Learned estimates of DFT results for materials that may not exist:

ML-r2SCAN gives Ti4SnC3 [P63/mmc] an A^U of 0.0196. ML-r2SCAN gives SrPdAu9 [P63/mmc] an A^U of 0.54. ML-r2SCAN predicts that CuSF6 [P-1] has an A^U of 4.5. ML-r2SCAN predicts that SrBe2ScF8 [Cm] has an A^U of 1.87.